Estimates, from a fitted model

Columns: ML-estimated thermal conductivity [W/(m K)]; ML-estimated tensile modulus [GPa]; ML-estimated Debye temperature [K]; ML-estimated rigidity [GPa]; ML-estimated enthalpy of formation from the elements [eV per atom]
C2 Ca1 O6 Zn1 | 3.11 110 513 43.8 -2.1
calcium holmium selenide CaHo2Se4 | 1.85 67 226 26.3 -2.1
Cl15 I2 Pb6 Tl5 | 0.287 25 130 9.6 -1.1
Al8Ir3 | 10.3 210 419 84 -0.74
yttrium indium vanadium oxide Y0.99In0.01VO4 | 9.5 140 473 52 -3.2
copper nickel palladium oxide Cu0.4Ni1.6PdO4 (Cmmm) | 5.9 160 433 62 -0.9
Cs0.94Tl0.06LiZnS2 | 1.10 50 260 20.2 -1.3
Bi2 Br3 Cs3 I6 | 0.201 17 111 6.8 -1.1